Note: every value here is a machine-learned estimate of the named method's result; none was calculated or measured. Some random noise has been added.

ML-estimated r2SCAN | TiN(001) bonded to Ta-ended 211 MAX-type Ta2AlC(0001) with an amount of H equivalent to 0.45 ML in between (remark: not checked against measurements) | impurity-modified work of separation | 0.49 J/m²
At the ML-estimated HSE06 level, the binding energy (energy released when two neutral defects form a neutral pair) for B on the Ge sublattice adjacent to interstitial Li in SiGe, ordered as zinc blende (the real alloy is random) is about 1.12 eV.
ML-estimated HSE06 puts the neutral binding energy (referenced to the two isolated neutral defects, positive if pairing is favoured) for the F-on-P substitution and Si at a site normally held by P side by side in zinc-blende GaP at 1.9 eV.
The short answer is that the ML-estimated r2SCAN+rVV10 relaxed work of separation (cost per unit area of detaching the film, with the impurity on the more favourable face) for Mo-ended Mo3Si(001) (A15 structure) covered first with a sheet density of 1.1e15 Si atoms per cm² and then with CoAl(110) (remark: this method has passed no lab check, and failed one on pairs that react) is 3.68 J/m².
The predicted interface segregation energy (lowest-energy interface site minus semiconductor bulk site) for the Co/SiGe(110) interface with Mo at an interstitial site (remark: an idealized interface), using ML-estimated r2SCAN, is -2.94 eV.
This section concerns Sb(0001) on Zr-ended aluminium diboride-type ZrB2(0001) with 1.3e15 Cl atoms per square centimetre between them (remark: this method has passed no lab check, and failed one on pairs that react), whose separation energy per unit area (after relaxation, impurity kept on the side that minimizes the energy) in ML-estimated r2SCAN+rVV10 is 0.9 J/m2.
In this work, the relaxed interfacial work of separation for Re(0001) bonded to tungsten carbide-type MoC(10-10) with 11.0 Zr atoms per square nanometre in between (remark: this method has passed no lab check, and failed one on pairs that react) at the ML-estimated r2SCAN+rVV10 level is about 5.13 J/m2.
ML-estimated HSE06 | the 1NN complex of Zr at a site normally held by Si with the Li_Si substitutional defect in silicon | neutral-pair binding energy | about 2.76 eV
The ML-estimated HSE06 number for the binding energy (separated minus paired, all defects neutral) of the first-neighbour pair formed by the Al_i defect and a single N interstitial in bulk hexagonal BN is 5.2 eV.
For reference, the ML-estimated r2SCAN relaxed work of separation (cost per unit area of detaching the film, with the impurity on the more favourable face) for Tl(0001)/B-ended W2B(001) (CuAl2 structure) with 1/3 ML of Si between film and substrate (remark: not checked against measurements) is 1.23 J/m2.
According to ML-estimated r2SCAN, the interfacial work of separation for an overlayer of Cu(111) on Ta-ended ε-Fe2N-type Ta2N(0001) with Cl impurities at 6.9e14 cm⁻² at the buried interface (remark: not checked against measurements) equals 0.0 J/m².
According to ML-estimated HSE06, the neutral-interstitial binding energy for an interstitial Nb atom added to the dopant-decorated vacancy Sn2V in germanium equals 2.3 eV.
Checked the ML-estimated r2SCAN+rVV10 relaxed work of adhesion for OsO2(101) (rutile structure) covered first with 8.2e14 atoms/cm² of Cl and then with Rh(111) (remark: this method has passed no lab check, and failed one on pairs that react) and got about 1.23 J/m2.
Evaluating the sequential binding energy (energy with which the preformed neutral cluster holds one further neutral interstitial) for a vacant site bordered by three Bi in substitutional positions in Ge (Fd-3m) with the Fe_i defect attached with ML-estimated HSE06 gives about 0.8 eV.
The ML-estimated r2SCAN+rVV10 prediction for the relaxed interfacial work of separation of K(110) deposited over O at a dose of 5.7e14 cm^-2 on FeB-type TiSi(001) (remark: this method has passed no lab check, and failed one on pairs that react) is 1.61 J/m2.
The ML-estimated r2SCAN value of the interfacial segregation energy (energy at the preferred interface site, taking the semiconductor interior as zero) for the Lu/SiGe(110) interface with B substituting for Si (remark: an idealized interface) is -0.6 eV.
Evaluating the segregation energy (final minus initial energy as the dopant leaves the semiconductor interior for the best interface site) for one Ta atom in an interstitial position placed at the Ta-on-Si(001) interface (remark: an idealized interface) with ML-estimated r2SCAN gives about -2.7 eV.
The ML-estimated r2SCAN+rVV10 result for the separation energy per unit area (after relaxation, impurity kept on the side that minimizes the energy) of a film of Zr(0001) on La2O3(0001) (A-type sesquioxide structure) with 6.5e14 atoms/cm² of F at the interface (remark: this method failed a lab check: a work of adhesion's change between two substrates) is about 1.4 J/m².
